Formula & Symmetry & System & Functional & Remark & Result \\
\hline
K2GeBr4I2 & I4/mmm, no. 139 & (101) surface & an ML model of the study of adsorption in HSE06+D4 (starting from r2SCAN+rVV10's structures) & - & adsorption energy of CO by HSE06+D4 -0.20 eV \\
AlAs/In0.625Ga0.375P interface, strained to In0.5Al0.5P (001) & - & - & ML-HSE06 with spin–orbit coupling & this method failed a lab check & hole barrier from the first layer into the second -0.11 eV \\
InCo2Sc & Fm-3m, no. 225 & neutral Vac_{Co}, Co-rich & ML-DFT (r2SCAN) & - & formation energy 0.40 eV \\
Pd2BaLa & P4/mmm, no. 123 & - & ML-DFT (r2SCAN) & - & plasma frequency 4.48 eV \\
solid solution of iridium in aluminum at a temperature of 500 K & - & - & ML-DFT (r2SCAN) & - & free energy of segregation to grain boundaries -0.63 eV \\
Au(110) on a Bi2Se3O10(110) substrate & - & - & ML-r2SCAN+rVV10 with HSE06 band edges & this method failed a lab check & electron barrier 1.49 eV \\
Ag2SnBa6 & Immm, no. 71 & (010) surface & ML-DFT (r2SCAN) & - & work function 2.28 eV \\
solid solution of osmium in platinum at a temperature of 900 K & - & - & ML-DFT (r2SCAN) & - & free energy of segregation to grain boundaries 0.02 eV \\
Cr2Mn4Sr3Ba3O18 & Cmmm, no. 65 & - & ML-DFT (r2SCAN) & - & formation energy -2.59 eV/atom \\
Y3Se2 & P-3m1, no. 164 & (0001) surface & ML-RPBE & - & adsorption energy of S by RPBE -3.59 eV \\
P63/mmc PtSb(10-10) on R-3m RbLaS2(0001) & - & - & ML-r2SCAN+rVV10 with HSE06 band edges & this method failed a lab check & electron barrier 3.09 eV \\
WNi2O5 & P21/c, no. 14 & - & ML-r2SCAN+rVV10 & - & hole mass 4.9 m_e \\
CaAgCl3 & R-3, no. 148 & - & ML-DFT (r2SCAN) & - & predicted band gap 3.80 eV \\
LaInO3/PbSnO3 interface, strained to Ba0.5Pb0.5SnO3 (001) & - & - & an ML model of a dielectric-dependent hybrid with spin–orbit coupling & this method failed a lab check & hole barrier from the first layer into the second -0.42 eV \\
melt-quenched amorphous Si22Se54S24 & - & - & ML-r2SCAN+D3 & a learned potential made the glass & formation energy -0.30 eV/atom \\
Si0.0625Ge0.9375/In0.3125Al0.6875As interface, strained to Si (001) & - & - & ML-HSE06 with spin–orbit coupling & this method failed a lab check & electron barrier from the first layer into the second -0.09 eV \\